Source of all values: a machine-learned model estimating the named method's output, not calculations or measurements. Some random noise has been added.

The relaxed interfacial work of separation for Os(0001) bonded to C-terminated tungsten carbide-structured WC(0001) with 10.3 atoms/nm² of H in between (remark: this method has passed no lab check, and failed one on pairs that react), according to surrogate r²SCAN+rVV10, is about 1.9 J m-2.
As for the TiN(001)/W5Si3-structured Mo₅Si₃(101) junction incorporating C at 0.18 monolayer coverage (remark: not checked against measurements), the relaxed separation work (lower of the values for leaving the impurity on the film or on the substrate) with surrogate r2SCAN meta-GGA comes out at about 1.66 J m-2.
For the interfacial work of separation (both surfaces relaxed, impurity retained by the one that binds it more strongly) for Sn(100) on TaN(110) (rock salt type) with S impurities at 1.1e15 cm⁻² where the two meet (remark: not checked against measurements), the surrogate r2SCAN meta-GGA value is 0.78 J m-2.
In the case of Ru(0001)/Ti-terminated tetragonal perovskite-structured PbTiO₃(100) with H impurities at 3.1e14 cm⁻² between film and substrate (remark: this method failed a lab check: a work of adhesion's change between two substrates), the work of separation from surrogate r²SCAN+rVV10 is 1.66 J m-2.
